# Learned estimates of DFT results

ML-DFT-r2SCAN run on KCa₃ReSb₂O₁₂ (#2) finished: CBM effective mass = 1.90 m_e